1. Al2SnS (space group I-42d): ML-r2SCAN+rVV10 mean κ_lat at room temperature with no phonon–isotope scattering (r2SCAN phonon BTE) 9.6 W m⁻¹ K⁻¹
2. KY2(CO3)3F (space group P-6m2), at 300 K: ML-r2SCAN meta-GGA k_L (no isotope scattering) 1.78 W m⁻¹ K⁻¹
3. RbInO2 (space group R-3m), calculated at 300 K: ML-r2SCAN meta-GGA k_L (no isotope scattering) 8.0 W m⁻¹ K⁻¹
4. ordered In0.5Sc0.5N (space group Pmc21), calculated at 300 K: ML-r2SCAN meta-GGA k_L (no isotope scattering) 48 W m⁻¹ K⁻¹
5. MnTlSbO6 (space group P42nm), at 300 K: ML-r2SCAN+U k_L (no isotope scattering) 11.2 W m⁻¹ K⁻¹
6. Mn5Si4O14 (space group P-1), calculated at 300 K: ML-r2SCAN+U k_L (no isotope scattering) 2.52 W m⁻¹ K⁻¹
7. WCrO6 (space group Pc), temperature: 300: ML-r2SCAN meta-GGA mean κ_lat at room temperature with no phonon–isotope scattering (r2SCAN phonon BTE) 2.96 W m⁻¹ K⁻¹
8. KCaSb (space group P4/nmm), at 300 K: ML-r2SCAN+rVV10 k_L (no isotope scattering) 2.00 W m⁻¹ K⁻¹
9. LaAlSe3 (space group Pm): ML-r2SCAN meta-GGA mean κ_lat at room temperature with no phonon–isotope scattering (r2SCAN phonon BTE) 1.18 W m⁻¹ K⁻¹
10. LaZnSnH (space group P3m1): ML-r2SCAN+rVV10 mean κ_lat at room temperature with no phonon–isotope scattering (r2SCAN phonon BTE) 7.9 W m⁻¹ K⁻¹
11. C12H15N3S (space group P-1): ML-r2SCAN meta-GGA mean κ_lat at room temperature with no phonon–isotope scattering (r2SCAN phonon BTE) 1.55 W m⁻¹ K⁻¹
12. RbScS2 (space group P63/mmc), calculated at 300 K: ML-r2SCAN meta-GGA k_L (no isotope scattering) 4.7 W m⁻¹ K⁻¹